Machine-learning estimates, not calculations

HfZrO4 [Pc], N on O's site next to interstitial Co, an ordered alloy | ML-HSE06 | pair binding energy for N_O′ + Co_i′ + e⁻ ⇌ (N_O-Co_i)′′′ (positive = bound) 0.2 eV
GaN (gallium nitride), Nb_Ga–P_Ga pair | surrogate HSE06 | pair binding energy for E_F at midgap (positive = bound) -1.14 eV